Estimates, from a fitted model

# ML-estimated thermal conductivity k [W/(m K)]; ML-estimated volume per atom [Å³]; ML-estimated Debye characteristic temperature [kelvins]; ML-estimated bulk modulus [GPa]; ML-estimated heat of formation [eV/atom]
TiAl$_{2.88}$Ga$_{0.12}$: 42, 15.79, 659, 101, -0.39
Zn0.12Sr0.88F2: 2.5, 15.37, 367, 70, -4.03
Ba2 O6 Pt1 Tl1: 2.1, 14.85, 290, 125, -1.79
Ca$_{1.004}$Mg$_{0.982}$Al$_{0.0007}$Fe$_{0.0103}$Mn$_{0.003}$C$_2$O$_6$: 5.7, 10.60, 581, 98, -2.39
Gd1 Na1 O6 Ti2: 2.0, 11.46, 561, 170, -3.29
CuCr1.67Sn0.33S4: 1.8, 17.57, 328, 90, -0.76
Br6 Ce2 O19: 1.6, 15.37, 241, 30.0, -0.67
LaGaN2: 5.8, 14.50, 422, 139, -1.14
O4 Re1 Ti1: 5.7, 10.73, 555, 213, -2.41
Ba4Yb0.03Gd0.97B3O10: 1.6, 15.16, 340, 82, -3.21
Cl2 Co1 S1 Sb1: 1.2, 22.3, 216, 30.7, -0.70
Cr1 N1 O3: 4.2, 10.99, 447, 58, -1.10
Nd2 Te7 Zr2: 0.77, 30.0, 193, 45.7, -1.32
Cd1 N2 Si1: 14, 11.79, 556, 185, -0.72
Cs1 S3 Si1: 1.0, 29.4, 161, 12.9, -1.18
Bi1 O3 Rh1 (Pnma, No. 62): 3.8, 12.24, 349, 168, -1.12
As1 Cd1 Lu1 Sb2 Zn2: 1.6, 24.5, 219, 55, -0.45
Ir3 La2 Li6 O16 Si2: 2.3, 11.06, 409, 107, -2.32
Cu1 Mg1 S2: 3.5, 19.04, 317, 70, -0.92
NiP2S6: 5.1, 20.6, 240, 23.5, -0.35
Cs3 Se4 V1: 0.61, 38.6, 121, 15.3, -1.22
Ba$_{0.46}$Sr$_{0.54}$SnO$_3$: 3.8, 13.51, 517, 166, -2.59
P4 Pt1 Si3: 10, 17.46, 487, 131, -0.45
Ba1 Se3 Zr1: 0.79, 27.6, 223, 61, -1.89